crystal, space group, case, method, γ_surf [J/m2]
selenious anhydride (SeO2), "Aea2, no. 41", (311) surface, ML-r2SCAN, 0.3
BeV48Si15 (011) surface, "P1, no. 1", -, ML-r2SCAN, 2.6
LaBiO3, P2/m, (10-1) surface, ML-r2SCAN, 0.4
Ga6In3Ca10Si2Ge13 (001) surface, "P2/m, no. 10", -, ML-r2SCAN, 0.7
Hf15FeSr16O48 (11-1) surface, "P1, no. 1", -, ML-r2SCAN, 1.4
Y4C2P (001) surface, "Cmcm, no. 63", -, ML-r2SCAN, 1.2
lithium metaphosphate (LiPO3), "P21/c, no. 14", (010) surface, ML-r2SCAN, 0.4
Sr2WO5, P212121, (100) surface, ML-r2SCAN, 0.8